At the ML-r²SCAN level, YHfIn (P6̄2m, #189) (remark: without LO-TO splitting) shows a highest optical phonon frequency at Γ of 174 cm^-1.